Source of all values: a machine-learned model estimating the named method's output, not calculations or measurements. Some random noise has been added.

This section concerns the Cu(111)/fluorite-type SrF2(110) interface with an amount of Mg equivalent to 0.56 ML (remark: not checked against measurements), whose relaxed work of adhesion in ML-r2SCAN is about 0.80 J/m2.
Modelling a single Si atom replacing O and a single Cr atom replacing Ge in adjacent positions in the GeO2 (P42/mnm) lattice with ML-HSE06, one finds that the binding energy (energy released when two neutral defects form a neutral pair) is 0.09 eV.
The ML-HSE06 result for the neutral binding energy (referenced to the two isolated neutral defects, positive if pairing is favoured) of bulk hexagonal BN with Sb substituting for N sitting right next to an interstitial Hf atom is 1.2 eV.
Turning to interstitial Cu at the interface of Ti3Pt5 on Si(110) (remark: an idealized interface), the ML-r2SCAN dopant segregation energy (best interface site relative to the semiconductor interior, negative if the interface is preferred) amounts to -1.3 eV.
In this work, the relaxed adhesion energy (work per area to split the interface, minimized over which surface keeps the impurity) for RuAl(110) on Sr-ended orthorhombic perovskite-type SrZrO3(101) with H impurities at 1.2e15 cm⁻² between them (remark: this method failed a lab check: a work of adhesion's change between two substrates) at the ML-r2SCAN+rVV10 level is 1.0 J/m².
